According to ML-r2SCAN meta-GGA, B dissolved in Co (hcp) at 550 K has a ΔG_seg (bulk → GB) of -1.32 eV.
According to ML-r2SCAN meta-GGA, the Al(Ta) alloy at 550 K has a ΔG_seg (bulk → GB) of -0.32 eV.
At the ML-r2SCAN meta-GGA level, the W(I) alloy at 550 K shows a ΔG_seg (bulk → GB) of -2.37 eV.
According to ML-r2SCAN meta-GGA, the Pd(Re) alloy at 650 K has a ΔG_seg (bulk → GB) of -0.17 eV.
According to ML-r2SCAN meta-GGA, the Pt(W) alloy at 900 K has a ΔG_seg (bulk → GB) of -0.02 eV.
According to ML-r2SCAN meta-GGA, the Cu(P) alloy at 800 K has a ΔG_seg (bulk → GB) of -0.84 eV.
According to ML-r2SCAN meta-GGA, the Au(F) alloy at 500 K has a ΔG_seg (bulk → GB) of -0.47 eV.
According to ML-r2SCAN meta-GGA, the Ru(Ni) alloy at 750 K has a ΔG_seg (bulk → GB) of -0.38 eV.
At the ML-r2SCAN meta-GGA level, the Co(Sb) alloy at 550 K shows a ΔG_seg (bulk → GB) of -0.68 eV.
According to ML-r2SCAN meta-GGA, the Co(C) alloy at 700 K has a ΔG_seg (bulk → GB) of -0.66 eV.
At the ML-r2SCAN meta-GGA level, the Al(Pt) alloy at 550 K shows a ΔG_seg (bulk → GB) of -0.57 eV.
At the ML-r2SCAN meta-GGA level, Ba in W at 800 K shows a ΔG_seg (bulk → GB) of -3.06 eV.